ML estimates for real and hypothetical materials (not first-principles results):

Calculations on the Cr<sub>3</sub>Mn–a-ZrO<sub>2</sub> interface with ML-r2SCAN (remark: a learned potential made the glass) yield an unrelaxed work of separation of 3.24 J m⁻².
Calculations on the TaMg–a-ZrO<sub>2</sub> interface with ML-r2SCAN (remark: a learned potential made the glass) yield an unrelaxed work of separation of 2.15 J m⁻².
With ML-r2SCAN, we obtain for the crystalline Nb<sub>3</sub>Cr–a-HfSiO<sub>4</sub> interface (remark: a learned potential made the glass) an unrelaxed work of separation of 2.31 J m⁻².
With ML-r2SCAN, we obtain for the CaGa–a-SiO<sub>2</sub> interface (remark: a learned potential made the glass) an unrelaxed work of separation of 2.18 J m⁻².
Calculations on crystalline W3Ta on amorphous Al2O3 with 2 O/nm² between them with ML-r2SCAN (remark: a learned potential made the glass) yield an unrelaxed work of separation of 2.31 J m⁻².
Calculations on the crystalline Ni<sub>3</sub>Ir–a-HfO<sub>2</sub> interface, with 4.5 O/nm² at the interface with ML-r2SCAN (remark: a learned potential made the glass) yield an unrelaxed work of separation of 2.09 J m⁻².
Calculations on the crystalline Mo<sub>3</sub>AlN<sub>4</sub>–a-HfO<sub>2</sub> interface, with 2 O/nm² at the interface with ML-r2SCAN (remark: a learned potential made the glass) yield an unrelaxed work of separation of 3.55 J m⁻².
Calculations on the GaLa–a-Al<sub>2</sub>O<sub>3</sub> interface with ML-r2SCAN (remark: a learned potential made the glass) yield an unrelaxed work of separation of 2.49 J m⁻².
Calculations on largely disordered Pb3Al on amorphous HfO2 with ML-r2SCAN (remark: a learned potential made the glass) yield an unrelaxed work of separation of 0.89 J m⁻².
With ML-r2SCAN, we obtain for crystalline MoNbC2 on amorphous SiO2 (remark: a learned potential made the glass) an unrelaxed work of separation of 0.65 J m⁻².
Calculations on crystalline TlC on amorphous HfO2 with ML-r2SCAN (remark: a learned potential made the glass) yield an unrelaxed work of separation of 0.81 J m⁻².
With ML-r2SCAN, we obtain for the largely disordered Pb<sub>3</sub>Ru–a-ZrO<sub>2</sub> interface, with 4.5 O/nm² at the interface (remark: a learned potential made the glass) an unrelaxed work of separation of 1.97 J m⁻².
With ML-r2SCAN, we obtain for Mo3Sc on amorphous Al2O3 (remark: a learned potential made the glass) an unrelaxed work of separation of 3.25 J m⁻².
With ML-r2SCAN, we obtain for the Au<sub>3</sub>La–a-SiO<sub>2</sub> interface (remark: a learned potential made the glass) an unrelaxed work of separation of 1.15 J m⁻².
With ML-r2SCAN, we obtain for the NbZr–a-SiO<sub>2</sub> interface (remark: a learned potential made the glass) an unrelaxed work of separation of 2.85 J m⁻².
With ML-r2SCAN, we obtain for the largely disordered Sr<sub>3</sub>Re–a-HfO<sub>2</sub> interface, with 4.5 O/nm² at the interface (remark: a learned potential made the glass) an unrelaxed work of separation of 3.02 J m⁻².
Calculations on the IrSn–a-HfO<sub>2</sub> interface with ML-r2SCAN (remark: a learned potential made the glass) yield an unrelaxed work of separation of 0.56 J m⁻².
Calculations on the Pb<sub>3</sub>Sb–a-SiO<sub>2</sub> interface with ML-r2SCAN (remark: a learned potential made the glass) yield an unrelaxed work of separation of 0.05 J m⁻².
Calculations on Pt3Tc on amorphous HfO2 with ML-r2SCAN (remark: a learned potential made the glass) yield an unrelaxed work of separation of 1.91 J m⁻².
With ML-r2SCAN, we obtain for crystalline IrPd on amorphous ZrO2 (remark: a learned potential made the glass) an unrelaxed work of separation of 1.37 J m⁻².
With ML-r2SCAN, we obtain for the largely disordered Hf<sub>3</sub>Cr–a-ZrO<sub>2</sub> interface (remark: a learned potential made the glass) an unrelaxed work of separation of 4.68 J m⁻².
With ML-r2SCAN, we obtain for the IrSc–a-HfSiO<sub>4</sub> interface (remark: a learned potential made the glass) an unrelaxed work of separation of 2.55 J m⁻².
Calculations on the crystalline Zr<sub>3</sub>TaN<sub>4</sub>–a-HfO<sub>2</sub> interface with ML-r2SCAN (remark: a learned potential made the glass) yield an unrelaxed work of separation of 1.16 J m⁻².
With ML-r2SCAN, we obtain for the crystalline Ti<sub>3</sub>ZrC<sub>4</sub>–a-ZrO<sub>2</sub> interface (remark: a learned potential made the glass) an unrelaxed work of separation of 2.10 J m⁻².
With ML-r2SCAN, we obtain for OsRu on amorphous Al2O3 with 4.5 O/nm² between them (remark: a learned potential made the glass) an unrelaxed work of separation of 1.62 J m⁻².
Calculations on the largely disordered BiSb–a-HfSiO<sub>4</sub> interface with ML-r2SCAN (remark: a learned potential made the glass) yield an unrelaxed work of separation of 0.29 J m⁻².
Calculations on the SiTa–a-HfO<sub>2</sub> interface with ML-r2SCAN (remark: a learned potential made the glass) yield an unrelaxed work of separation of 1.78 J m⁻².
With ML-r2SCAN, we obtain for the crystalline Zr<sub>3</sub>WN<sub>4</sub>–a-ZrO<sub>2</sub> interface, with 7 O/nm² at the interface (remark: a learned potential made the glass) an unrelaxed work of separation of 4.87 J m⁻².
With ML-r2SCAN, we obtain for the Cr<sub>3</sub>Hf–a-SiO<sub>2</sub> interface (remark: a learned potential made the glass) an unrelaxed work of separation of 2.38 J m⁻².
With ML-r2SCAN, we obtain for the Mo<sub>3</sub>V–a-Al<sub>2</sub>O<sub>3</sub> interface (remark: a learned potential made the glass) an unrelaxed work of separation of 2.39 J m⁻².
Calculations on GaSi on amorphous HfSiO4 with ML-r2SCAN (remark: a learned potential made the glass) yield an unrelaxed work of separation of 0.86 J m⁻².
Calculations on crystalline HfN on amorphous HfO2 with 4.5 O/nm² between them with ML-r2SCAN (remark: a learned potential made the glass) yield an unrelaxed work of separation of 5.43 J m⁻².